# ML estimates

According to ML-r2SCAN+rVV10, monolayer Sb2Te3 on Sc(10-10) has an unrelaxed W_sep of 5.07 J/m².

According to ML-r2SCAN+rVV10, Cd (0001)/monolayer ZrS3 has an unrelaxed W_sep of 0.46 J/m².

At the ML-r2SCAN+rVV10 level, Re (0001)/monolayer h-BN shows an unrelaxed W_sep of 0.89 J/m².

At the ML-r2SCAN+rVV10 level, monolayer Bi2Se3 on V(110) shows an unrelaxed W_sep of 5.54 J/m².

According to ML-r2SCAN+rVV10, Zn (10-10)/monolayer Bi2Se3 has an unrelaxed W_sep of 0.42 J/m².

At the ML-r2SCAN+rVV10 level, monolayer WSe2 on Au(100) shows an unrelaxed W_sep of 0.70 J/m².

According to ML-r2SCAN+rVV10, TiSe2/monolayer MoTe2 has an unrelaxed W_sep of 0.30 J/m².

According to ML-r2SCAN+rVV10, Ti (10-11)/monolayer antimonene has an unrelaxed W_sep of 3.66 J/m².

According to ML-r2SCAN+rVV10, As (01-12)/monolayer SnSe2 has an unrelaxed W_sep of 0.35 J/m².

According to ML-r2SCAN+rVV10, monolayer ZrS2 on TaS2 has an unrelaxed W_sep of 0.26 J/m².

At the ML-r2SCAN+rVV10 level, Rh (110)/monolayer PbI2 shows an unrelaxed W_sep of 1.74 J/m².

According to ML-r2SCAN+rVV10, monolayer PdS2 on graphite has an unrelaxed W_sep of 0.31 J/m².

According to ML-r2SCAN+rVV10, ZrC (100)/monolayer WSe2 has an unrelaxed W_sep of 0.49 J/m².

According to ML-r2SCAN+rVV10, Sb (0001)/monolayer WSi2N4 has an unrelaxed W_sep of 0.25 J/m².

At the ML-r2SCAN+rVV10 level, Bi (01-12)/monolayer TiS3 shows an unrelaxed W_sep of 0.38 J/m².

At the ML-r2SCAN+rVV10 level, Bi (01-12)/monolayer α-In2Se3 (octahedral In down) shows an unrelaxed W_sep of 0.38 J/m².

According to ML-r2SCAN+rVV10, In (001)/monolayer WSe2 has an unrelaxed W_sep of 0.37 J/m².

According to ML-r2SCAN+rVV10, TaSe2/monolayer GaS has an unrelaxed W_sep of 0.25 J/m².

At the ML-r2SCAN+rVV10 level, Ni (100)/monolayer h-BN shows an unrelaxed W_sep of 0.83 J/m².

According to ML-r2SCAN+rVV10, monolayer MoSSe (S side down) on Cu3Au(111) has an unrelaxed W_sep of 0.85 J/m².

According to ML-r2SCAN+rVV10, Ru (11-20)/monolayer GeS has an unrelaxed W_sep of 4.92 J/m².

At the ML-r2SCAN+rVV10 level, Au (111)/monolayer HfSe2 shows an unrelaxed W_sep of 0.58 J/m².

According to ML-r2SCAN+rVV10, monolayer MoS2 on PdTe2 has an unrelaxed W_sep of 0.28 J/m².

According to ML-r2SCAN+rVV10, NbN (100)/monolayer InSe has an unrelaxed W_sep of 1.52 J/m².